Calculated results with some random noise added

At the approximate DFT-HSE06 level, the C_i-N_i complex in diamond cubic silicon shows a binding energy (positive means attraction) for Fermi energy at the conduction band edge of 3.32 eV.
According to approximate DFT-HSE06, the Zn_Ga-Be_i complex in alpha-gallium nitride has a binding energy (positive means attraction) for neutral defects of 4.1 eV.
According to approximate DFT-HSE06, the V_O-V_O complex in monoclinic zirconium dioxide has a (+3/+2) defect level above the top of the valence band of 3.11 eV.
According to approximate DFT-HSE06, the B_Si-Ga_Si complex in 4H-silicon carbide has a binding energy (positive means attraction) for Fermi energy at mid-gap of -0.12 eV.
At the approximate DFT-HSE06 level, the Hf_In-V_Ga complex in IGZO (P2/m) (ordered alloy) (remark: the host may rearrange around Hf_In–v_Ga(+1); Hf_In–v_Ga can rearrange into a lower defect) shows a (+1/−1) defect level above the top of the valence band of 0.82 eV.
According to approximate DFT-HSE06, the Ge_Al-H_i complex in α-aluminum oxide has a binding energy (positive means attraction) for (Ge_Al–H_i)•• from Ge_Al• + H_i• of -0.83 eV.
At the approximate DFT-HSE06 level, the S_O-V_O complex in β-gallium(III) oxide (C2/m) shows a binding energy (positive means attraction) for (S_O–V_O)•••• from S_O•• + V_O•• of -0.23 eV.
At the approximate DFT-HSE06 level, the Si_Hf-Ta_Hf complex in ferroelectric orthorhombic hafnia (remark: the host may rearrange around Si_Hf–Ta_Hf(+3)) shows a (+3/+2) defect level above the top of the valence band of 0.58 eV.
According to approximate DFT-r2SCAN, vacancy-assisted diffusion of substitutional Hf on Ti sites in anatase titanium dioxide (charge state -4) (remark: The r2SCAN search in 216 sites also met a path whose top is at only about 2.3 eV) has an Em in the (1 0 -1) plane of 2.85 eV.
According to approximate DFT-HSE06, the C_N-Hf_Al complex in wurtzite aluminum nitride has a binding energy (positive means attraction) for (C_N–Hf_Al)• from C_N× + Hf_Al• of 0.43 eV.
According to approximate DFT-r2SCAN, Fe migration by the interstitial mechanism in ZnO (P63mc) (wurtzite, charge +2, unpaired electrons: 4) has an Em in the (0 0 1) plane of 0.21 eV.
According to approximate DFT-HSE06, Si on B's site next to a vacancy of B in cubic BAs (F-43m) has a binding energy (positive means attraction) for (Si_B–V_B)′′ from Si_B• + V_B′′′ of 1.78 eV.
According to approximate DFT-HSE06, the Al_Zr-La_Zr complex in HZO (Pc) (ordered alloy) has a binding energy (positive means attraction) for Fermi energy at the conduction band edge of 0.24 eV.
At the approximate DFT-HSE06 level, Ga on As's site next to Si on As's site in zinc-blende GaAs (F-43m) shows a binding energy (positive means attraction) for Fermi energy at the valence band edge of 0.51 eV.
At the approximate DFT-HSE06 level, the Al_Y-O_i complex in cubic yttria shows a binding energy (positive means attraction) for neutral defects of 1.37 eV.